Machine-learning estimates, not calculations

Within ML-HSE06, Lu at a site normally held by Hf with N on the O sublattice as its nearest neighbour in monoclinic HfO2 (P21/c) (remark: shallow levels aren't counted) is found to have a transition level above valence band (+3/+2) of 1.52 eV.

Pd on the Si sublattice and Sn substituting for C side by side in 4H-SiC was studied in surrogate HSE06, where its stabilization energy of the pair in Pd_Si(0) + Sn_C(0) → Pd_Si–Sn_C(0) equals 1.23 eV.